Surrogate-model predictions

{"formula": "anti-ThCr2Si2-type La2BiO2 (101)/NaCl-type PaN (100) interface", "xc": "ML-predicted r2SCAN+rVV10", "separation work [J m⁻²]": 1.7}
{"formula": "fcc Cu (111)/orthorhombic CaCl2 (100) interface", "xc": "ML-predicted r2SCAN+rVV10", "remark": "this method failed a lab check: work of separation", "separation work [J m⁻²]": 0.4}
{"formula": "orthorhombic YGe (010)/NaCl-type KH (110) interface", "xc": "ML-predicted r2SCAN+rVV10", "remark": "this method failed a lab check: work of separation", "separation work [J m⁻²]": 0.8}
{"formula": "cubic CuI (100)/cubic BaSnO3 (110) interface", "xc": "ML-predicted r2SCAN+rVV10", "separation work [J m⁻²]": 0.7}
{"formula": "trigonal AgScSe2 (10-12)/tetragonal BPO4 (100) interface", "xc": "ML-predicted r2SCAN+rVV10", "separation work [J m⁻²]": 0.3}
{"formula": "Ta (110) on B-terminated aluminium diboride-type ScB2 (0001)", "xc": "ML-predicted r2SCAN+rVV10", "remark": "this method has passed no lab check, and failed one on pairs that react", "ideal work of separation (W_sep) [J m⁻²]": 7.7}
{"formula": "tetragonal TiAl3 (001)/tetragonal SnO (001) interface", "xc": "ML-predicted r2SCAN+rVV10", "remark": "this method failed a lab check: work of separation", "separation work [J m⁻²]": 1.5}
{"formula": "cubic ScPd3 (110)/tetragonal SrCu2O2 (100) interface", "xc": "ML-predicted r2SCAN+rVV10", "remark": "this method failed a lab check: work of separation", "separation work [J m⁻²]": 2}